amorphous Ge24In25Te27Se24 by ML-r2SCAN+rVV10 (remark: a learned potential made the glass) → Young's modulus 31.1 GPa
hexagonal lanthanum (P6₃/mmc), dilute solid solution of titanium by ML-r2SCAN → ΔH_sol (elemental solute reference) 0.84 eV
amorphous Zr₁₉.₇Si₁₅.₈Y₃.₁O₃₃.₂N₂₈.₃ by ML-r2SCAN+rVV10 (remark: a learned potential made the glass) → Young's modulus 140 GPa
amorphous Y₃₃.₃Ba₈.₃O₅₈.₃ by ML-r2SCAN with HSE06's shift (remark: a learned potential made the glass; this method failed a lab check) → estimated Tauc band gap 4.86 eV
hexagonal PtSn(101̄0) contact on orthorhombic Zn₂SnO₄(100) [spinel (110)] by ML-r2SCAN+rVV10 with HSE06 band edges (remark: this method failed a lab check) → electron injection barrier 0.12 eV
tetragonal silver niobium sulfide (Ag₃NbS₄) (I4̄2m) by ML-r2SCAN+rVV10 → estimated band gap 1.29 eV
rhombohedral neodymium holmium oxide (Nd₃HoO₆) (R3̄) by ML-r2SCAN → shear modulus 54 GPa
monoclinic copper zinc aluminum sulfide (Cu₉Zn₂AlS₁₂) (Cm), (312) surface plane by ML-r2SCAN → γ_surf 0.54 J m⁻²